Neural-network predictions (not first-principles results):

Pd (001) on a BaO-terminated BaZrO3 (001) substrate by ML-r²SCAN+rVV10 with HSE06 band edges -> Schottky barrier to the conduction band 2.26 eV
BiGaTe [Cm], Cl on Te's site, in the growth that favours it most by ML-r²SCAN+rVV10 with HSE06 band edges (remark: further charges may be stable) -> defect formation energy E^f for a mid-gap Fermi level 0.98 eV